formula  space group  theory  plasma energy ħω_p [eV]
Pt2InSn  Pmmn  ML-DFT (r2SCAN)  6.7